Rough figures, taken from calculations and perturbed at random.

Property: transition level above valence band (+1/0); system: the vacancy–H complex (V<sub>Si</sub>–H<sub>i</sub>) in 4H-carborundum (remark: v_Si–H_i(+1) can rearrange into a lower defect; v_Si–H_i can rearrange into a lower defect; at or just beyond a band edge in HSE06); approximate r²SCAN value: about -0.22 eV.
Approximate PBE0 binding energy (positive if they attract) (F_O(+1) + La_Zr(-1) → F_O–La_Zr(0)) for the F–La complex (F<sub>O</sub>–La<sub>Zr</sub>) in zircon (ZrSiO<sub>4</sub>): about 0.5 eV.
For As on Ge's site next to N on O's site in rutile GeO2 (P42/mnm) (remark: As_Ge–N_O(+6) may not be converged; the host may rearrange around As_Ge–N_O(+6)), approximate HSE06 gives the metastable transition level below conduction band (+6/+5) as about 3.27 eV.
Checked the approximate HSE06 top of the highest hop in which the guest moves for diffusion of Ge-site N via Ge vacancies in germanium (doubly negative, unpaired electrons: 1) (remark: The search reached its limit of time before it had tried every likely hop, so a lower path is likelier than usual; r2SCAN's barrier changed by +0.30 eV from the smaller supercell to the larger, so it may not be converged in the cell's size; At the lowest form or the saddle a carrier is only weakly bound, and spreads over much of the supercell) and got about 2.4 eV.
Going by approximate r²SCAN, the solute-vacancy binding energy (positive if they attract) for diffusion of Ta-site Ni via Ta vacancies in elemental tantalum (Im-3m, bcc) should be about 0.4 eV.
In the case of substitutional Pb on Ge or Si sites at the Si<sub>0.5</sub>Ge<sub>0.5</sub>/Ge(001) interface (sheet concentration of 0.78×10¹⁴ atoms/cm²) (remark: the alloy is an ordered stand-in), the segregation energy (from the interior of Si0.5Ge0.5) from approximate r²SCAN is about 0.03 eV.
Property: conduction offset (film less substrate); system: a zircon-type HfSiO<sub>4</sub> (110)/orthorhombic Ba<sub>3</sub>P<sub>4</sub> (100) heterostructure; approximate r2SCAN+rVV10 with HSE06 band edges value: 1.8 eV.
Density functional theory with approximate HSE06 puts the binding energy (positive if they attract) (between neutral defects) for the Zr–O complex (Zr<sub>Hf</sub>–O<sub>i</sub>) in monoclinic hafnium(IV) oxide at -0.02 eV.
The approximate r²SCAN binding energy (positive if they attract) (Ga_Hf(-1) + H_i(-1) → Ga_Hf–H_i(-2)) for the Ga–H complex (Ga<sub>Hf</sub>–H<sub>i</sub>) in ordered Hf<sub>0.5</sub>Zr<sub>0.5</sub>O<sub>2</sub> (Pc, alloy in an ordered configuration) is 0.0 eV.
Property: conduction offset (film less substrate); system: a cubic Cs<sub>2</sub>TeCl<sub>6</sub> (100)/cubic RbBr (100) heterostructure; approximate r2SCAN+rVV10 with HSE06 band edges value: about -1.98 eV.
Evaluating the transition level above valence band (+2/+1) for the C–Mg complex (C<sub>Si</sub>–Mg<sub>Si</sub>) in alpha-quartz silicon(IV) oxide (remark: C_Si–Mg_Si(+2) can rearrange into a lower defect; the host may rearrange around C_Si–Mg_Si(+2); the host may rearrange around C_Si–Mg_Si(+1); C_Si–Mg_Si can rearrange into a lower defect) with approximate HSE06 gives 0.4 eV.
[approximate dielectric-dependent hybrid + SOC] The electron barrier from the first layer into the second for the PbHfO<sub>3</sub>/SrHfO<sub>3</sub> heterojunction on PrScO<sub>3</sub>(001) (remark: this method failed a lab check: barrier for electrons) is about 1.5 eV.
